Machine-learning estimates, not calculations

Calculations on scandium monosilicide (010) (Cmcm) deposited on praseodymium oxysulfide (011̄1) (P3̄m1) with surrogate r2SCAN+rVV10 (remark: this method failed a lab check: work of separation) yield a work of separation W_sep of 1.31 J/m2. Calculations on YGe₃(010) (Cmcm) deposited on TiRe(100) (Pm3̄m) with surrogate r2SCAN+rVV10 yield a work of separation W_sep of 4.52 J/m2. Calculations on titanium disilicide (001) (Fddd) deposited on barium orthovanadate (0001) (R3̄m) with surrogate r2SCAN+rVV10 (remark: this method failed a lab check: work of separation) yield a work of separation W_sep of 0.67 J/m2. Calculations on the chromium(110)–rhenium diboride (101̄0) (rhenium diboride structure) interface with surrogate r2SCAN+rVV10 (remark: this method has passed no lab check, and failed one on pairs that react) yield a work of separation W_sep of 5.34 J/m2.